Machine-learning estimates, not calculations

Crystal & Space group & Case & Method & Result \\
\hline
HfO$_2$ (hafnia) & Pca2$_1$, No. 29 & complex formed by an O vacancy and an As substitutional on O (VO–AsO) & ML-HSE06 & binding energy (neutral pair from neutral constituents, positive = bound) 2.58 eV \\
diamond cubic silicon & - & complex formed by the Fe interstitial and S on a lattice site ($\mathrm{Fe_{i}}$–$\mathrm{S_{Si}}$) & estimated HSE06 & binding energy (($\mathrm{S_{Si}}$–$\mathrm{Fe_{i}}$)$^{1+}$ from $\mathrm{S_{Si}}^{1+}$ + $\mathrm{Fe_{i}}^{0}$, positive = bound) 0.73 eV \\